Machine-learning estimates, not calculations

compound & space group & system & theory & remark & result \\
\hline
monoclinic HfO2 & - & nearest-neighbor pair of oxygen on the hafnium site and molybdenum in place of one hafnium atom & ML-HSE06 & - & binding energy (Fermi level at the conduction band's bottom) -0.11 eV \\
4H-SiC & - & nearest-neighbor pair of palladium substituting for carbon and nitrogen substituting for carbon & ML-estimated HSE06 & - & fixed-charge binding energy (q = 0) 0.74 eV \\
β-Ga2O3 & - & Zn-on-Ga substitution and Mo substituting for Ga side by side & ML-predicted HSE06 & - & energy released by the reaction Mo_Ga(+2) + Zn_Ga(-1) → Mo_Ga–Zn_Ga(+1) 0.92 eV \\
monoclinic ZrO2 & P21/c & C replacing a Zr atom paired with Re substituting for Zr & surrogate HSE06 & shallow levels aren't counted & transition level above valence band (-2/-3) 4.5 eV \\
alpha-Al2O3 & R-3c & one Mn atom in place of a host Al atom directly beside Ca at a site normally held by Al & ML-estimated HSE06 & shallow levels aren't counted & thermodynamic +2/+1 level above the valence band 0.44 eV \\
diamond-cubic Ge & Fd-3m & single Zn atom replacing Ge in the first coordination shell of an interstitial O atom & ML-HSE06 & - & stabilization energy of the pair in Zn_Ge(-2) + O_i(0) + h⁺ → Zn_Ge–O_i(-1) 0.13 eV \\